Surrogate-model predictions

Task: estimate the surrogate HSE06 result for an interstitial C atom complexed with Cu substituting for Ga (C_i–Cu_Ga) in zincblende GaAs (remark: shallow levels aren't counted).
Answer: acceptor ionization energy (0/-) 0.78 eV

Q: What does estimated HSE06 give for a vacant Ga site complexed with S substituting for N (VGa–SN) in wurtzite GaN in P63mc (remark: shallow levels aren't counted)?
A: The ε(+/0) − Ev is 1.01 eV.

Task: estimate the ML-HSE06 result for Hf substituting for Al complexed with Ga substituting for O (HfAl–GaO) in rhombohedral LaAlO3 (remark: shallow levels aren't counted).
Answer: ε(6+/4+) − Ev 1.76 eV

Q: What does surrogate HSE06 give for substitutional N complexed with substitutional Bi (NGe–BiGe) in alpha-Ge?
A: The binding energy for (Bi_Ge-N_Ge)^× formed from Bi_Ge^• + N_Ge′ (isolated defects minus complex) is 1.32 eV.